Estimates only: a machine-learned model predicted what each named method would give, and no value below is a calculation or measurement. Some random noise has been added.

The table lists the ML-predicted DFT (r2SCAN) segregation energy (best interface site versus semiconductor bulk, negative values favour pile-up) for the BaGe/Si(100) heterointerface hosting Te substituting for Si (remark: an idealized interface) as about -2.2 eV.
Here the segregation energy per dopant atom for an interface between NbB2 (AlB2 type) and Si(110) containing a single Sn atom replacing Si (remark: an idealized interface) is given by ML-predicted DFT (r2SCAN) as -1.0 eV.
Applied to the Ba(110)/Zr-terminated aluminium diboride-structured ZrB2(0001) junction incorporating N at an areal density of 9.6 nm^-2 (remark: this method has passed no lab check, and failed one on pairs that react), ML-predicted r2SCAN+rVV10 gives the relaxed adhesion energy (work per area to split the interface, minimized over which surface keeps the impurity) as 2.2 J/m².
If you need the association energy (energy cost of separating the pair) for neutral pair from neutral constituents for a Pd–S defect pair (Pdᵢ–S_O) in cubic Sc₂O₃, ML-predicted hybrid DFT (HSE06) gives about 0.7 eV.
